Surrogate-model predictions

Formula, Method, Remark, Work of separation W_sep [J m-2]
Bi(0001) on WSi2(001) (molybdenum disilicide structure), estimated r²SCAN+rVV10, "this method has passed no lab check, and failed one on pairs that react", 1.03
Fm-3m Mg2Ge(110) on P-4m2 InGaSb2(100) [zincblende (110)], estimated r²SCAN+rVV10, -, 1.42
In(101)/YB-terminated YB₂(112̄1), estimated r²SCAN+rVV10, "this method has passed no lab check, and failed one on pairs that react", 1.55
rock-salt ThSe(100) with a monoclinic TiO(201) overlayer, estimated r²SCAN+rVV10, -, 1.69
tetragonal ZnSnP₂(110) with an α-Ti₃AlC₂(0001) overlayer, estimated r²SCAN+rVV10, this method failed a lab check: work of separation, 3.14
fcc Pd(100) with a tetragonal NbP(101) overlayer, estimated r²SCAN+rVV10, -, 4.11
orthorhombic Sc₂Te₃(001) with a rhombohedral RbLaS₂(101̄4) overlayer, estimated r²SCAN+rVV10, -, 0.49
Cmcm ScSi(010) on Fm-3m La(100), estimated r²SCAN+rVV10, -, 1.93
I41/amd YSi2(001) on P63/mmc Zr(10-11), estimated r²SCAN+rVV10, -, 3.65
wurtz-kesterite Ag₂ZnSiS₄(010) with an α-Li₃N(112̄0) overlayer, estimated r²SCAN+rVV10, -, 1.57
rhombohedral Al₂O₃(0001) with a tetragonal CoPt(001) overlayer, estimated r²SCAN+rVV10, this method failed a lab check: work of separation, 1.35
Mo(110)/Sn-terminated CaSnO₃(010), estimated r²SCAN+rVV10, this method failed a lab check: a work of adhesion's change between two substrates, 3.09
L12 Ni₃Si(110) with a tetragonal YB₄(001) overlayer, estimated r²SCAN+rVV10, -, 4.31
rhombohedral ZnPdF₆(0001) with a cubic Ni₃Ge(111) overlayer, estimated r²SCAN+rVV10, this method failed a lab check: work of separation, 2.14
Pnma YFeO3(110) on Fm-3m K2S(111), estimated r²SCAN+rVV10, -, 1.22
tetragonal FePt(001) with a monoclinic Sr₂Ru₃O₁₀(100) overlayer, estimated r²SCAN+rVV10, -, 2.28
fcc Cu(100) with a fcc Al(110) overlayer, estimated r²SCAN+rVV10, -, 2.65
Al(111) on Ta-ended Ta2N(10−11) (ε-Fe2N structure), estimated r²SCAN+rVV10, "this method has passed no lab check, and failed one on pairs that react", 3.63
rhombohedral SbI₃(0001) with a tetragonal Bi₂O₂Se(101) overlayer, estimated r²SCAN+rVV10, -, 0.31
CuZn(110)/V₂C(110), estimated r²SCAN+rVV10, "this method has passed no lab check, and failed one on pairs that react", 3.28
cubic PbTiO₃(100) with a hexagonal ZnS(0001)B overlayer, estimated r²SCAN+rVV10, -, 0.5
rhombohedral YI₃(0001) with a rock-salt InTe(111) overlayer, estimated r²SCAN+rVV10, this method failed a lab check: work of separation, 0.24
P-3m1 Ta2C(10-10) on Pmmn CuTe(001), estimated r²SCAN+rVV10, -, 2.52
Cmcm CaAg(001) on R-3m RbTmO2(10-11), estimated r²SCAN+rVV10, this method failed a lab check: work of separation, 1.01
orthorhombic Pd₃B(010) with a tetragonal FePt(101) overlayer, estimated r²SCAN+rVV10, -, 2.8
cubic TiC(100) with an orthorhombic YSi(111) overlayer, estimated r²SCAN+rVV10, -, 1.84
P63/mmc Hf3Al3C5(0001) on Pm-3m ZrRu(100), estimated r²SCAN+rVV10, -, 4.41
Im-3m Li(110) on I4/mcm Mo2B(001), estimated r²SCAN+rVV10, -, 2.33
tetragonal CuInSe₂(101) with a tetragonal SnF₄(001) overlayer, estimated r²SCAN+rVV10, -, 0.25
tetragonal Ta₂Ni(101) with a cubic TaN(100) overlayer, estimated r²SCAN+rVV10, -, 4.19
WC-type ZrTe(101̄0) with a rutile RuO₂(110) overlayer, estimated r²SCAN+rVV10, -, 1.15
orthorhombic BaPd(010) with an orthorhombic CrB(010) overlayer, estimated r²SCAN+rVV10, -, 1.56